{"compound": "orthorhombic Ac3C4LaO28Re4", "space_group": "Pca21", "method": "ML-r²SCAN", "static dielectric constant": 7}